Rh₃Te₂ deposited on Ge (001) by ML-r2SCAN with HSE06 band edges (remark: this method failed a lab check) → hole injection barrier -0.01 eV
Ag₄SbO₄ (#87) by ML-r2SCAN → g(EF) 0.145 per eV per atom